Estimates for ideal, clean interfaces

Compound & Method & Remark & W_sep [J/m^2] \\
\hline
Cmcm ScGe(111) on R-3m YOF(0001) & ML-r2SCAN+rVV10 & this method failed a lab check: work of separation & 0.68 \\
spinel MgSc2S4(110) with a CsCl-type HoHg(110) overlayer & ML-r2SCAN+rVV10 & this method failed a lab check: work of separation & 1.59 \\
hexagonal Nb2GaC(0001) with a 1T-PtTe2(0001) overlayer & ML-r2SCAN+rVV10 & - & 2.34 \\
hexagonal Co(10-11) with a MAX-phase V2GaC(0001) overlayer & ML-r2SCAN+rVV10 & - & 5.24 \\
tetragonal Nb5Te4(110) with a rock-salt ErAs(100) overlayer & ML-r2SCAN+rVV10 & - & 0.7 \\
orthorhombic HfTe5(010) with a rhombohedral Ti5Al2C3(0001) overlayer & ML-r2SCAN+rVV10 & - & 2.29 \\
Pm-3m RuAl(110) on I4/mcm W5Si3(110) & ML-r2SCAN+rVV10 & - & 4.73 \\
antiperovskite K3AuO(110) with a C15 YNi2(100) overlayer & ML-r2SCAN+rVV10 & this method failed a lab check: work of separation & 1.69 \\
columbite CaNb2O6(100) with a tetragonal YSi2(101) overlayer & ML-r2SCAN+rVV10 & this method failed a lab check: work of separation & 1.28 \\
Ir(001) on top of VSi2(11−21) & ML-r2SCAN+rVV10 & this method has passed no lab check, and failed one on pairs that react & 5.13 \\
tetragonal PrOCl(001) with a cubic TiW(100) [bcc (100)] overlayer & ML-r2SCAN+rVV10 & this method failed a lab check: work of separation & 0.71 \\
rhombohedral Bi2Te3(0001) with a rhombohedral Sr2NI(11-20) overlayer & ML-r2SCAN+rVV10 & - & 0.37 \\
α-Pa(101) with a hexagonal Ni3N(0001) overlayer & ML-r2SCAN+rVV10 & - & 6.45 \\
cubic Co2MnGa(100) with a L12 NbRh3(111) overlayer & ML-r2SCAN+rVV10 & - & 4.98 \\
rhombohedral RbLuS2(10-14) with a fcc Al(100) overlayer & ML-r2SCAN+rVV10 & this method failed a lab check: work of separation & 0.47 \\
Al(001) on top of B-terminated Ta2B(001) & ML-r2SCAN+rVV10 & this method has passed no lab check, and failed one on pairs that react & 3.43 \\